{"compound": "titanium (10-10)/cubic cadmium sulfide (111)A contact, fit 2", "method": "ML-r²SCAN+rVV10 with HSE06 band edges", "remark": "this method failed a lab check", "electron barrier [eV]": 0.12}
{"compound": "monoclinic molybdenum ditelluride (001)/Cu2CdSiS4 (010) contact", "method": "ML-r²SCAN+rVV10 with HSE06 band edges", "remark": "this method failed a lab check", "electron barrier [eV]": 1.37}
{"compound": "molybdenum disilicide (001)/BaPdS2 (010) contact", "method": "ML-r²SCAN+rVV10 with HSE06 band edges", "remark": "this method failed a lab check", "electron barrier [eV]": 0.14}
{"compound": "calcium (110)/CdZnTe2 (100) [zincblende (110)] contact", "method": "ML-r²SCAN+rVV10 with HSE06 band edges", "remark": "this method failed a lab check", "electron barrier [eV]": 0.29}
{"compound": "TaMoN (001)/bismuth silicon oxide (100) contact", "method": "ML-r²SCAN+rVV10 with HSE06 band edges", "remark": "this method failed a lab check", "electron barrier [eV]": 0.34}
{"compound": "copper (111)/barium bismuthate (10-1) contact", "method": "ML-r²SCAN+rVV10 with HSE06 band edges", "remark": "this method failed a lab check", "electron barrier [eV]": -0.06}
{"compound": "silver (111)/lanthanum lutetium oxide (100) contact", "method": "ML-r²SCAN+rVV10 with HSE06 band edges", "remark": "this method failed a lab check", "electron barrier [eV]": 3.39}
{"compound": "dicobalt boride (211)/Si2CN4 (100) contact", "method": "ML-r²SCAN+rVV10 with HSE06 band edges", "remark": "this method failed a lab check", "electron barrier [eV]": 3.32}
{"compound": "Pm-3n W(100) on R-3m GeSb2Te4(0001), fit 2", "method": "ML-r²SCAN+rVV10 with HSE06 band edges", "remark": "this method failed a lab check", "electron barrier [eV]": 0.11}
{"compound": "titanium carbide (100)/tin diselenide (0001) contact", "method": "ML-r²SCAN+rVV10 with HSE06 band edges", "remark": "this method failed a lab check", "electron barrier [eV]": 0.11}
{"compound": "MnIr (112)/zinc fluoride (100) contact", "method": "ML-r²SCAN+rVV10 with HSE06 band edges", "remark": "this method failed a lab check", "electron barrier [eV]": 1.90}
{"compound": "lead (111)/tantalum pentoxide (100) contact", "method": "ML-r²SCAN+rVV10 with HSE06 band edges", "remark": "this method failed a lab check", "electron barrier [eV]": 0.20}